Machine-learning estimates, not calculations

ML-predicted HSE06 predicts that the N_O substitutional defect paired with Li on the Be sublattice at nearest-neighbour distance in wurtzite BeO (P63mc) has a Fermi-level-dependent binding energy at mid-gap of -1.33 eV.
ML-predicted r2SCAN gives As-site F with an adjacent As vacancy in charge state -1 in AlAs (F-43m) (zinc-blende) a migration barrier of 2.91 eV.
ML-predicted HSE06 predicts that Te atom at an interstitial site [0] in Al2O3 (R-3c) (corundum) has an activation energy for migration of 1.43 eV.
estimated HSE06 gives the As_N-Y_B pair in h-BN (remark: shallow levels aren't counted) a transition level above valence band (+3/+2) of 0.34 eV.
estimated HSE06 gives one Lu atom in place of a host Si atom directly beside a single Br atom replacing O in alpha-quartz SiO2 (P3221) a binding energy (positive if they attract) (Fermi level at the valence band's top) of 1.51 eV.
ML-HSE06 predicts that a Mn atom occupying a Mg site next to Na in place of one Mg atom in B1 MgO (remark: shallow levels aren't counted) has a (+1/0) level measured from the valence band maximum of 1.9 eV.
ML-predicted HSE06 predicts that I on S's site next to P on S's site in 2H-MoS2 (P63/mmc) has a binding energy (positive if they attract) (I_S(+1) + P_S(-1) → I_S–P_S(0)) of 0.38 eV.
ML-estimated HSE06 gives an extra F atom between lattice sites directly beside a single Re atom replacing Zr in monoclinic ZrO2 a binding energy, neutral complex from neutral partners of 2.71 eV.
ML-estimated r2SCAN predicts that W(Ga) diffusing via V(Ga) [+1] in GaSb (zinc-blende) has an energy barrier for diffusion (excluding formation) of 1.9 eV.
ML-predicted HSE06 gives the Cl_O-Li_Ge complex in rutile GeO2 a binding energy of the pair in charge state +1 of 1.51 eV.
ML-estimated r2SCAN gives Ag on Si moving with a neighbouring V_Si in fluorite-type NiSi2 a hopping barrier for long-range diffusion of 1.75 eV.
ML-predicted HSE06 gives the 1NN complex of a single Be atom replacing C with substitutional S on the C site in 4H-SiC (remark: shallow levels aren't counted) a CBM-referenced depth of ε(+2/+1) of 2.94 eV.
ML-predicted HSE06 predicts that the S_N-Li_i complex in β-Si3N4 has an energy lowering upon pairing, S_N(-1) + Li_i(-1) → S_N–Li_i(-2) of 1.18 eV.
ML-predicted HSE06 predicts that W on Zr's site next to Y on Zr's site in HfZrO4 (Pc) (an ordered alloy) (remark: shallow levels aren't counted) has a ε(+1/0) referenced to the valence band edge of 3.29 eV.
ML-estimated HSE06 gives Sc substituting for Hf paired with Te on the O site in baddeleyite-type HfO2 a binding energy (positive if they attract) (between neutral defects) of 2.12 eV.
ML-HSE06 gives the Sc_Al-Mn_i pair in wurtzite AlN (P63mc) (remark: shallow levels aren't counted) a transition level above valence band (+1/0) of 3.18 eV.